Surrogate-model predictions

[ML-r2SCAN+rVV10] hexagonal MoS2(0001) with a cubic GaN(111)A overlayer: ideal work of separation = 0.7 J/m²
[ML-r2SCAN+rVV10] V(110) bonded to Si3N4(10−10) (α-silicon nitride type) (remark: this method failed its lab check): ideal work of separation = 3.5 J/m²
[ML-r2SCAN+rVV10] BaAg5(10-10) with a Cu(111) overlayer: ideal work of separation = 2.2 J/m²
[ML-r2SCAN+rVV10] MgPSe3(0001) with a ZrC(100) overlayer (remark: this method failed a lab check: work of separation): ideal work of separation = 0.6 J/m²
[ML-r2SCAN+rVV10] Co(0001) on LiAlO2(100) (γ-LiAlO2 structure) (remark: this method failed a lab check: a work of adhesion's change between two substrates): ideal work of separation = 0.7 J/m²
[ML-r2SCAN+rVV10] RuAl(110) bonded to lithium niobate-structured LiNbO3(11−20) (remark: this method failed a lab check: a work of adhesion's change between two substrates): ideal work of separation = 1.5 J/m²
[ML-r2SCAN+rVV10] ZnAl2S4(110) with a CaCrO4(101) overlayer: ideal work of separation = 0.6 J/m²
[ML-r2SCAN+rVV10] P63/mmc MnAs(10-10) on P4mm PbTiO3(210) (remark: this method failed a lab check: work of separation): ideal work of separation = 1 J/m²
[ML-r2SCAN+rVV10] Y2C(10-14) with a NdSe(100) overlayer: ideal work of separation = 1.1 J/m²
[ML-r2SCAN+rVV10] Ir(111) bonded to TaN(10−10) (tungsten carbide type) (remark: this method has passed no lab check, and failed one on pairs that react): ideal work of separation = 2.7 J/m²
[ML-r2SCAN+rVV10] Pm-3m NbIr3(110) on I4/mmm VNi3(101): ideal work of separation = 6.5 J/m²
[ML-r2SCAN+rVV10] Zr2Ni(101) with a NdGa2(10-12) overlayer: ideal work of separation = 2.9 J/m²
[ML-r2SCAN+rVV10] P4/mmm CoPt(101) on C2/m Ga4GeO8(20-1) (remark: this method failed a lab check: work of separation): ideal work of separation = 0.5 J/m²
[ML-r2SCAN+rVV10] BAs(110) with a Fe4N(110) overlayer (remark: this method failed a lab check: work of separation): ideal work of separation = 2.5 J/m²
[ML-r2SCAN+rVV10] Ru(10-10) with a LuIr2(111) overlayer: ideal work of separation = 4.7 J/m²
[ML-r2SCAN+rVV10] CuAu3(100) with a TaIr3(111) overlayer: ideal work of separation = 3.8 J/m²
[ML-r2SCAN+rVV10] CaTiO3(010) with a NiGe(001) overlayer (remark: this method failed a lab check: work of separation): ideal work of separation = 1 J/m²
[ML-r2SCAN+rVV10] ZnO(11-20) with an InGaN2(100) [wurtzite (11-20)] overlayer: ideal work of separation = 3.4 J/m²
[ML-r2SCAN+rVV10] Pd(001) on Al-ended Nb2AlC(0001) (211 MAX structure) (remark: this method has passed no lab check, and failed one on pairs that react): ideal work of separation = 5.2 J/m²
[ML-r2SCAN+rVV10] Ir3Si(001) with a Bi2Ru2O7(100) overlayer: ideal work of separation = 2.2 J/m²
[ML-r2SCAN+rVV10] tetragonal YSi2(103) with a CoGa(110) overlayer: ideal work of separation = 2.3 J/m²
[ML-r2SCAN+rVV10] Pm-3m MgPd(110) on P-3m1 ZrS2(0001) (remark: this method failed a lab check: work of separation): ideal work of separation = 1.2 J/m²
[ML-r2SCAN+rVV10] P42/mnm IrO2(110) on Fm-3m ThSe(100): ideal work of separation = 4.5 J/m²
[ML-r2SCAN+rVV10] Pnma Nb2C(100) on R-3 Mo3Te4(10-11): ideal work of separation = 2.3 J/m²
[ML-r2SCAN+rVV10] Fd-3m LaRh2(111) on P63/mmc CaIn2P2(0001) (remark: this method failed a lab check: work of separation): ideal work of separation = 2.2 J/m²
[ML-r2SCAN+rVV10] Pnma TiSi(110) on R-3m PdCoO2(0001): ideal work of separation = 4.8 J/m²
[ML-r2SCAN+rVV10] Co2B(211) with an Au(110) overlayer: ideal work of separation = 3 J/m²
[ML-r2SCAN+rVV10] Pt3Sn(111) bonded to Al2O3(0001) (corundum type) (remark: this method failed a lab check: a work of adhesion's change between two substrates): ideal work of separation = 1.2 J/m²
[ML-r2SCAN+rVV10] I4/mmm Sr3Ti2O7(001) on P-3m1 ZrSe2(0001): ideal work of separation = 0.4 J/m²
[ML-r2SCAN+rVV10] Ga(010) on BaF2(110) (fluorite structure) (remark: this method failed a lab check: a work of adhesion's change between two substrates): ideal work of separation = 0.4 J/m²
[ML-r2SCAN+rVV10] Pnnm RuP2(010) on Cmcm CaSO4(001): ideal work of separation = 0.3 J/m²
[ML-r2SCAN+rVV10] TlI(010) with a HfO2(011) [Pbca] overlayer: ideal work of separation = 0.6 J/m²